These calculated values have been blurred a little, so none is exact.

When a Σ27(552) grain boundary in Mo with O in hole 3 and its roomy atom taken out and S for its tight atom is treated with approximate r2SCAN, the segregation energy per defect is -2.7 eV.
System: a magnesium atom occupying an indium lattice site adjacent to antisite phosphorus on the indium sublattice in InP; functional: approximate HSE06; (0/-) thermodynamic transition level above the valence band edge: about 1.4 eV.
Approximate r2SCAN puts the ΔE relative to the closest pair (lowest found, q = -1, d = 5.55 Å) for a carbon atom occupying a silicon lattice site adjacent to a gallium atom occupying a silicon lattice site in zincblende Si0.5Ge0.5 (an ordered alloy) (remark: C_Si–Ga_Si(-1) can rearrange into a lower defect) at 0.1 eV.
With the approximate HSE06 functional, the migration barrier for 3D diffusion for copper diffusing interstitially in ordered zincblende Si0.5Ge0.5 (singly positive) (remark: The lowest form's or the saddle's largest moves, in the smaller cell and then in HSE06, add up to over 0.8 Å, so HSE06's value is less sure) works out to 0.18 eV.
Estimated n-SBH for diamond (100) contacted by Sb (remark: this method failed its lab check) (approximate r2SCAN with HSE06 band edges): about 4.0 eV.
The table lists the approximate HSE06+SOC valence band offset (Ge relative to In0.5Al0.1875Ga0.3125P) for Ge/In0.5Al0.1875Ga0.3125P on Ge(110) as about 1.12 eV.
Question: For Al on Ga's site next to a vacancy of N in wurtzite GaN (P63mc), what is the ΔE relative to the closest pair (lowest found, q = +3, d = 3.74 Å) in approximate r2SCAN? Answer: 0.0 eV.
With approximate r2SCAN, the segregation energy from bulk Si for Cu as an interstitial at the interface of Si on Si0.75Ge0.25(001) (1.66×10¹⁴ per cm²) (remark: the alloy is an ordered stand-in) is 0.1 eV.
For a system consisting of vacancy-mediated zirconium diffusion on the titanium sublattice in hcp Ti, the approximate r2SCAN activation energy of diffusion is about 3.05 eV.
What does approximate r2SCAN+rVV10 give for the interfacial work of separation of I4mm Pb2ZrTiO6 (110) [perovskite (100)] with an Im-3m Li (111) overlayer (remark: this method failed a lab check: work of separation)? 2.44 J m⁻².
In this work, the segregation energy ΔE_seg vs. bulk for Sn for Si in plane 1 (site 1, with 1 Mo and 4 Si as neighbours) at a contact of amorphous Mo0.33Si0.67 on Si, sample 2 at the approximate HSE06+SOC level is -0.40 eV.
Within approximate HSE06, the pair binding energy (energy cost of separating the pair) for Fermi level in the middle of the gap for a chlorine atom occupying an oxygen lattice site adjacent to a zinc atom occupying a gallium lattice site in monoclinic Ga2O3 comes to 1.07 eV.
